Machine-learning estimates, not calculations

estimated r2SCAN+rVV10 run on I-4 Ni3P(100) on I4/mmm WSi2(001) finished: W_sep = 3.7 J m⁻²
estimated r2SCAN+rVV10 run on F-43m SiGe(110) on F-43m InSb(100) finished: W_sep = 1.2 J m⁻²
estimated r2SCAN+rVV10 run on Pd (100) covered by NiSi2 (110) finished: W_sep = 4.1 J m⁻²
estimated r2SCAN+rVV10 run on Fm-3m Ni(100) on P6/mmm ScB2(11-20) finished: W_sep = 4.2 J m⁻²
estimated r2SCAN+rVV10 run on Fd-3m NdPt2(110) on Pm-3m CuAu3(110) finished: W_sep = 3.2 J m⁻²
estimated r2SCAN+rVV10 run on SrAg5 (10-10) covered by ZrC (100) finished: W_sep = 1.4 J m⁻²
estimated r2SCAN+rVV10 run on P63/mmc AuSn(10-10) on R-3c Ni3C(01-12) finished: W_sep = 3 J m⁻²
estimated r2SCAN+rVV10 run on LiO (10-10) covered by Ti (0001) (remark: this method failed a lab check: work of separation) finished: W_sep = 6.2 J m⁻²